Task: estimate the ML-r2SCAN result for In6Zn2BeSi3N12(10-13) surface in P312 (from the bulk band edges).
Answer: valence band maximum below the vacuum level 5.38 eV

Q: What does ML-HSE06 give for the (011) surface plane of strontium titanate (SrTiO3) in Pbam (from the bulk band edges)?
A: The valence band maximum below the vacuum level is 7.08 eV.

Task: estimate the ML-r2SCAN result for the (111) surface plane of yttrium oxyfluoride (YOF) in P21/c (from the bulk band edges).
Answer: valence band maximum below the vacuum level 6.61 eV

Task: estimate the ML-r2SCAN result for ScMn3O6(111) surface in Ia-3 (from the bulk band edges).
Answer: valence band maximum below the vacuum level 5.87 eV

Task: estimate the ML-HSE06 result for the (0001) surface of NiHf3S6 in P31m (from the bulk band edges).
Answer: valence band maximum below the vacuum level 5.65 eV

Q: What does ML-r2SCAN+rVV10 give for ScBi3S6(01-12) surface in R-3 (from the bulk band edges)?
A: The valence band maximum below the vacuum level is 5.60 eV.

Q: What does ML-r2SCAN+U give for the (010) surface of Li2VWO6 in P1 (from the bulk band edges)?
A: The valence band maximum below the vacuum level is 5.56 eV.

Task: estimate the ML-HSE06 result for Ga4GeSb2Se(001) surface in I-42m (from the bulk band edges).
Answer: valence band maximum below the vacuum level 4.73 eV